# Machine-learning estimates for real and hypothetical materials (not calculations)

When FeSi3Sn9Ge3(101) surface (P2_12_12_1) is calculated with ML-DFT (r2SCAN), the work function is 4.50 eV.
When Ca2Zr3O8 (C2/m) is calculated with ML-DFT (r2SCAN), the static dielectric constant is 17.2.